These calculated values have been blurred a little, so none is exact.

The approximate DFT (r2SCAN) result for the migration barrier Em in the [0 0 1] direction of C(i) diffusion in zircon-type ZrSiO4 (I41/amd, q=+4) is 2.21 eV.
Based on approximate DFT (r2SCAN), the Em (3D) for Ge migration by the vacancy mechanism in GaSb (F-43m, zinc-blende, on Ga's site, paired with a vacancy of Ga, charge -2) is estimated at 2.23 eV.
The value we adopt for the approximate DFT (r2SCAN) migration energy barrier Em parallel to the (-1 0 2) plane of Na(i) diffusion in monoclinic hafnium dioxide (P21/c, q=+1) is 2.41 eV.
For reference, the approximate DFT (r2SCAN) Em (3D) for Mn migration by the interstitial mechanism in GaAs (F-43m, zinc-blende, charge +1, unpaired electrons: 4) is about 0.2 eV.
